Estimates for ideal, clean interfaces

At the ML-predicted r2SCAN+rVV10 level, Im$\bar{3}$m Nb(100) deposited on C222$_1$ Y$_3$TaO$_7$(010) (remark: this method failed a lab check: work of separation) shows a work of separation per unit area of 1.46 J/m2.
According to ML-predicted r2SCAN+rVV10, Fm$\bar{3}$m TiN(100) deposited on P2$_1$3 OsSi(100) (remark: this method failed a lab check: work of separation) has a work of separation per unit area of 2.75 J/m2.
According to ML-predicted r2SCAN+rVV10, R$\bar{3}$m RbLuO$_2$(10$\bar{1}$4) deposited on R$\bar{3}$m KLaS$_2$(10$\bar{1}$1) has a work of separation per unit area of 0.49 J/m2.
At the ML-predicted r2SCAN+rVV10 level, Pm-3m Pd3Sn(111) on R-3m CdCl2(0001) (remark: this method failed a lab check: work of separation) shows a work of separation per unit area of 0.41 J/m2.
According to ML-predicted r2SCAN+rVV10, Fm$\bar{3}$m Cu(110) deposited on R$\bar{3}$m RbLaSe$_2$(11$\bar{2}$0) (remark: this method failed a lab check: work of separation) has a work of separation per unit area of 1.03 J/m2.
According to ML-predicted r2SCAN+rVV10, P6$_3$/mmc Cd(0001) deposited on R$\bar{3}$m Ti$_8$C$_5$(0001) has a work of separation per unit area of 3.19 J/m2.
According to ML-predicted r2SCAN+rVV10, P6/mmm LaGa$_2$(0001) deposited on P6$_3$/mmc Zr(0001) has a work of separation per unit area of 3.34 J/m2.
At the ML-predicted r2SCAN+rVV10 level, Pm$\bar{3}$m TbMg(100) deposited on Fm$\bar{3}$m Au(100) shows a work of separation per unit area of 3.36 J/m2.
According to ML-predicted r2SCAN+rVV10, Fm-3m Al(110) on Fm-3m La(100) has a work of separation per unit area of 2.32 J/m2.
According to ML-predicted r2SCAN+rVV10, Pm$\bar{3}$m YPd$_3$(110) deposited on Pnma La$_2$TiO$_5$(001) (remark: this method failed a lab check: work of separation) has a work of separation per unit area of 2.12 J/m2.
According to ML-predicted r2SCAN+rVV10, Pm$\bar{3}$m ZrRu(111) deposited on Pbcn Mo$_2$C(010) has a work of separation per unit area of 4.72 J/m2.
At the ML-predicted r2SCAN+rVV10 level, baddeleyite-type HfO$_2$(001) covered by Y(0001) (remark: this method failed a lab check: a work of adhesion's change between two substrates) shows an interface separation energy of 2.34 J/m2.
At the ML-predicted r2SCAN+rVV10 level, P$\bar{6}$m2 WC(10$\bar{1}$1) deposited on C2/m Ni$_3$Sn$_4$(100) shows a work of separation per unit area of 3.55 J/m2.
At the ML-predicted r2SCAN+rVV10 level, R$\bar{3}$m AgScO$_2$(01$\bar{1}$2) deposited on C2/m Lu$_2$Si$_2$O$_7$(010) shows a work of separation per unit area of 1.56 J/m2.
At the ML-predicted r2SCAN+rVV10 level, C2/m Nb$_6$C$_5$(110) deposited on Pm$\bar{3}$m ScPt(110) shows a work of separation per unit area of 3.52 J/m2.
At the ML-predicted r2SCAN+rVV10 level, P4$_2$/mnm MoO$_2$(101) deposited on C2/m NbTe$_2$(20$\bar{1}$) shows a work of separation per unit area of 0.72 J/m2.